Surrogate-model predictions

Q: What does estimated r2SCAN+rVV10 give for P42/mnm MoO2(100) on Pnma Cr3C(001)?
A: The interface separation energy is 3.4 J/m².

Q: What does estimated r2SCAN+rVV10 give for Fm-3m NdSb(100) on R-3m TlBiTe2(10-14) (remark: this method failed a lab check: work of separation)?
A: The interface separation energy is 0.9 J/m².

Task: estimate the estimated r2SCAN+rVV10 result for P63/mmc Zr3Al3C5(0001) on Pm-3m SmRh(100).
Answer: interface separation energy 3.7 J/m²

Q: What does estimated r2SCAN+rVV10 give for Th(111) [Fm-3m] covered by Ta2Si(101) [I4/mcm]?
A: The interface separation energy is 3.2 J/m².

Task: estimate the estimated r2SCAN+rVV10 result for NaInSe2(01-12) [R-3m] covered by NaInS2(10-14) [R-3m].
Answer: interface separation energy 0.3 J/m²

Task: estimate the estimated r2SCAN+rVV10 result for Sb2Te(0001) [P-3m1] covered by NiSi2(110) [Fm-3m].
Answer: interface separation energy 0.7 J/m²

Task: estimate the estimated r2SCAN+rVV10 result for Ca2SiO4(100) [Pnma] covered by YB6(110) [Pm-3m] (remark: this method failed a lab check: work of separation).
Answer: interface separation energy 1.7 J/m²

Task: estimate the estimated r2SCAN+rVV10 result for SmRh(111) [Pm-3m] covered by V(110) [Im-3m].
Answer: interface separation energy 3.9 J/m²

Task: estimate the estimated r2SCAN+rVV10 result for Ho(0001) [P6_3/mmc] covered by WC(11-20) [P-6m2].
Answer: interface separation energy 3.9 J/m²

Task: estimate the estimated r2SCAN+rVV10 result for BN(110) [F-43m] covered by MnAl(001) [P4/mmm] (remark: this method failed a lab check: work of separation).
Answer: interface separation energy 2.2 J/m²

Q: What does estimated r2SCAN+rVV10 give for Pnma MoGe2(001) on Pnnm CaBr2(100) (remark: this method failed a lab check: work of separation)?
A: The interface separation energy is 0.5 J/m².

Task: estimate the estimated r2SCAN+rVV10 result for Pb(100) [Fm-3m] covered by YSb(100) [Fm-3m].
Answer: interface separation energy 0.7 J/m²

Q: What does estimated r2SCAN+rVV10 give for KHgF3(100) [Pm-3m] covered by AuSn(10-11) [P6_3/mmc] (remark: this method failed a lab check: work of separation)?
A: The interface separation energy is 1.9 J/m².

Q: What does estimated r2SCAN+rVV10 give for Bi2Te3(0001) [R-3m] covered by ZrGe2(010) [Cmcm] (remark: this method failed a lab check: work of separation)?
A: The interface separation energy is 1.1 J/m².

Q: What does estimated r2SCAN+rVV10 give for LaAlO3(110) [Pm-3m] covered by K2S(111) [Fm-3m]?
A: The interface separation energy is 0.4 J/m².

Task: estimate the estimated r2SCAN+rVV10 result for Im-3m W(111) on P21/c Ba2Bi2O5(10-1) (remark: this method failed a lab check: work of separation).
Answer: interface separation energy 2.4 J/m²